Estimates for ideal, clean interfaces

We ran estimated r²SCAN+rVV10 on SnTe(100) covered by ZnO(101̄0) and found that its work of separation per unit area is 0.8 J m⁻².
We ran estimated r²SCAN+rVV10 on cubic C(111) covered by ScNiSb(110) and found that its work of separation per unit area is 3.7 J m⁻².
We ran estimated r²SCAN+rVV10 on I4/mcm TiSb2(110) on P4/nmm PbClF(001) (remark: this method failed a lab check: work of separation) and found that its work of separation per unit area is 0.5 J m⁻².
We ran estimated r²SCAN+rVV10 on Im-3m V(110) on I-42d CuInTe2(110) (remark: this method failed a lab check: work of separation) and found that its work of separation per unit area is 2.2 J m⁻².
When Er₂O₂Se(0001) covered by TaC(100) is calculated with estimated r²SCAN+rVV10 (remark: this method failed a lab check: work of separation), the work of separation per unit area is 1.6 J m⁻².
When CrB₄(001) covered by ZrC(100) is calculated with estimated r²SCAN+rVV10, the work of separation per unit area is 3 J m⁻².
When ZrSi₂(001) covered by Fe(100) is calculated with estimated r²SCAN+rVV10, the work of separation per unit area is 4.3 J m⁻².
When Ca(111) on TiSi(001) (FeB structure) is calculated with estimated r²SCAN+rVV10 (remark: this method has passed no lab check, and failed one on pairs that react), the interface separation energy is 1.8 J m⁻².
When BaTiF₆(112̄0) covered by AgLaOS(102) is calculated with estimated r²SCAN+rVV10, the work of separation per unit area is 0.7 J m⁻².
When CaI₂(0001) covered by Ni₃Sn₄(001) is calculated with estimated r²SCAN+rVV10 (remark: this method failed a lab check: work of separation), the work of separation per unit area is 0.3 J m⁻².
When YPt₂(110) covered by AlTi₄N₃(0001) is calculated with estimated r²SCAN+rVV10, the work of separation per unit area is 4.4 J m⁻².
When TiSi(210) covered by Ta₂Se₃(101̄) is calculated with estimated r²SCAN+rVV10, the work of separation per unit area is 0.7 J m⁻².
We ran estimated r²SCAN+rVV10 on Fe(110) covered by In(101) and found that its work of separation per unit area is 2.5 J m⁻².
We ran estimated r²SCAN+rVV10 on Mg(0001)/PtSi(210) (MnP type) (remark: this method has passed no lab check, and failed one on pairs that react) and found that its interface separation energy is 2.2 J m⁻².
We ran estimated r²SCAN+rVV10 on Au(110) covered by Ag₃Sn(100) and found that its work of separation per unit area is 2.1 J m⁻².
We ran estimated r²SCAN+rVV10 on I4/mmm KrF2(101) on Cmc21 BaZnF4(110) and found that its work of separation per unit area is 0.4 J m⁻².
When Sn(100) on Sb2O3(100) (valentinite structure) is calculated with estimated r²SCAN+rVV10 (remark: this method failed a lab check: a work of adhesion's change between two substrates), the interface separation energy is 0.2 J m⁻².
We ran estimated r²SCAN+rVV10 on Fm-3m Co2FeGa(100) on Fm-3m PbF2(110) (remark: this method failed a lab check: work of separation) and found that its work of separation per unit area is 1 J m⁻².
When Fm-3m K2SiF6(111) on F-43m InSb(111)A is calculated with estimated r²SCAN+rVV10, the work of separation per unit area is 0.2 J m⁻².
When Nb₂O₅(100) covered by CaPdF₆(011̄2) is calculated with estimated r²SCAN+rVV10, the work of separation per unit area is 0.9 J m⁻².
We ran estimated r²SCAN+rVV10 on Cmcm SrSn(111) on Pm-3m FeRh(100) and found that its work of separation per unit area is 2.4 J m⁻².
When Ni₃Ge(110) covered by NiSi(001) is calculated with estimated r²SCAN+rVV10, the work of separation per unit area is 4.3 J m⁻².
When Pnnm CuSe2(001) on I4/mcm Zr2Ni(101) is calculated with estimated r²SCAN+rVV10, the work of separation per unit area is 4.1 J m⁻².
We ran estimated r²SCAN+rVV10 on Pd₂Si(0001) covered by NiSb(101̄1) and found that its work of separation per unit area is 2.6 J m⁻².